Compound  Space group  Method  Shear modulus [GPa]
CuMgGaS$_{3}$  Cm, No. 8  ML-r2SCAN+rVV10  29.0